Estimates, from a fitted model

For each compound: ML-estimated band gap [eV]; ML-estimated coefficient of thermal conductivity [W/(m K)]; ML-estimated hardness [GPa]; ML-estimated highest optical phonon frequency [wavenumbers]; ML-estimated heat of formation [eV per atom]
K3AgSe11.96In1.04 = 1.80 0.492 0.99 270 -0.56
CsTmSi0.9Ge0.1S4 = 3.52 0.98 2.45 550 -1.65
Bi6O14Yb3 = 2.86 2.00 4.56 670 -2.17
Ce3NSSe2 [C2/m] = 1.50 1.53 4.08 390 -2.20
As7Mn6Tm3 = 0.60 3.89 4.01 240 -0.83
I4Se = 1.20 0.62 0.55 220 0.03
Ba2O5Rh2 = 1.12 1.95 5.6 640 -1.94
MoS1.15O0.85 [P63/mmc] = 1.89 41.2 7.1 650 -1.37
CsSrAlS3 = 4.21 0.93 1.90 460 -1.88
Al0.8In0.2P = 2.41 17.5 6.8 450 -0.69
Gd3.49Y0.51S6 = 2.28 1.26 3.13 340 -2.33
NbO6SmSr2 = 3.86 1.96 7.0 760 -3.37
Si0.64Sn0.36 = 0.84 35.3 6.3 440 0.05
O6S6Si3Y4 = 3.87 2.94 5.8 880 -2.68
Na0.09Rb0.91AsSe2 = 1.83 0.68 0.69 280 -0.67
HgN3.96S0.04Cl2O6 = 3.13 1.08 0.66 1700 -0.15
AlLaS3 = 2.93 1.66 3.27 450 -1.94
BS0.05N0.95 = 5.45 92 29.8 1400 -1.32
As4Eu3In2 = 0.29 1.96 3.27 200 -1.02
SrBi6V4O20 = 2.46 1.31 3.87 890 -1.97
NdS2Tl = 2.06 1.23 1.63 240 -1.65
AsCsSe4Sr = 1.97 0.71 1.11 300 -1.07
TiIr0.92Ni0.08Sb [#216] = 1.65 8.2 7.2 250 -0.82
Ag2FeSn2F14 = 3.05 1.17 2.32 620 -2.25
S4TaY [#15] = 1.56 1.67 2.64 410 -1.60
LiBiSe0.04S1.96 = 0.63 0.84 1.15 330 -0.78
Ca5Ho1.4Bi12.6O26 = 2.96 1.07 3.63 680 -1.89
Se0.6Sb2S2.4 = 1.48 1.02 0.88 310 -0.28
Bi3KSe5 = 0.48 0.70 0.81 160 -0.51
RbBi2AgSe4 = 0.61 0.476 0.87 170 -0.51
H23N26O2 = 4.81 2.25 0.68 3300 0.04
Bi0.48Sb0.52SeI = 1.43 0.61 0.72 210 -0.32